Note: every value here is a machine-learned estimate of the named method's result; none was calculated or measured. Some random noise has been added.

With exchange and correlation described by ML-predicted r2SCAN, the best-site segregation energy (interface minus semiconductor interior) for a single magnesium atom replacing Si at the interface of Ni2Si (Co2Si type) on SiGe (110) (remark: an idealized interface) is -1.81 eV.
The table lists the ML-predicted HSE06 binding energy (neutral defects, positive if bound) for the Pd-Hf pair (Pd_i–Hf_i) in HfO4Zr (#7, chemically ordered alloy) as 1.03 eV.
The predicted relaxed work of separation for Cu (001) on Ti-terminated TiB2 (0001) (aluminium diboride type) with 0.75 ML of nitrogen trapped beneath the film (remark: not checked against measurements), using ML-predicted r2SCAN, is 2.4 J/m2.
The table lists the ML-predicted r²SCAN+rVV10 impurity-modified work of separation for SiO2 (101) (α-cristobalite structure) covered first with an amount of nitrogen equivalent to 1/3 ML and then with Rh (111) (remark: this method failed a lab check: a work of adhesion's change between two substrates) as 0.2 J/m2.
If ML-predicted r2SCAN is used for aluminum on the Ge sublattice where Zr meets Ge (111) (remark: an idealized interface), the resulting best-site segregation energy (interface minus semiconductor interior) is -0.59 eV.
The ML-predicted r²SCAN+rVV10 number for the interfacial work of separation (both surfaces relaxed, impurity retained by the one that binds it more strongly) of the interface between TiAl (101) and HfO2 (101) (tetragonal zirconia structure) containing 12.3 atoms of carbon per square nanometre (remark: this method failed a lab check: a work of adhesion's change between two substrates) is about 0.40 J/m2.
In ML-predicted r2SCAN, the interfacial segregation energy (energy at the preferred interface site, taking the semiconductor interior as zero) associated with carbon on a host lattice site at the Ir2Si/Ge (110) interface (remark: an idealized interface) is -1.2 eV.
If you need the interface segregation energy (referenced to the dopant inside the semiconductor, negative if the best interface site attracts it) for one niobium atom in an interstitial position at the Si (001) face beneath a layer of Au2Ga (remark: an idealized interface), ML-predicted r2SCAN gives -2.07 eV.
The ML-predicted HSE06 binding energy (neutral pair from neutral constituents, > 0 is attractive) for Ca_{Si}–Y_{Ge} in zinc blende Si₀.₅Ge₀.₅ (an ordered alloy) is 2.1 eV.
As for the Ba (110)/ThO2 (111) (fluorite type) stack with magnesium at 6.6 atoms per nm² between the layers (remark: this method failed a lab check: a work of adhesion's change between two substrates), the relaxed separation energy per unit area with ML-predicted r²SCAN+rVV10 comes out at 0.6 J/m2.
The ML-predicted r2SCAN functional places the minimum segregation energy (interface minus semiconductor interior, at the most favourable site) for nitrogen substituting for Si at the interface of a-ZrO1.71N0.19 on SiGe3 (001) (remark: an idealized interface; a learned potential made the glass) at -2.3 eV.
For the Pt (001)/HfO2 (-111) (baddeleyite structure) interface with 1.3e15 atoms/cm² of sulfur (remark: not checked against measurements), the relaxed work of separation expected from ML-predicted r2SCAN is about 0.23 J/m2.
Q: What is the ML-predicted r²SCAN+rVV10 work of separation for a film of Mo (110) on W2C (111) (ζ-Fe2N type) with oxygen at an areal density of 6.1 nm^-2 at the interface (remark: this method has passed no lab check, and failed one on pairs that react)? A: 2.9 J/m2.
For the complex formed by a missing B atom and the Cl interstitial in h-boron nitride (P6₃/mmc), ML-predicted HSE06 gives the pair binding energy for neutral defects (positive means attraction) as 4.8 eV.
The short answer is that the ML-predicted r2SCAN solute segregation energy (energy with the dopant at its preferred interface site less that with it in the semiconductor) for a single silver interstitial at the junction of Ni3Ge and Si (111) (remark: an idealized interface) is -1.66 eV.
For the interfacial work of separation of CuZn (110) bonded to CoSi (110) (FeSi type) with carbon at 0.17 monolayer coverage in between (remark: this method has passed no lab check, and failed one on pairs that react), ML-predicted r²SCAN+rVV10 yields 2.7 J/m2.
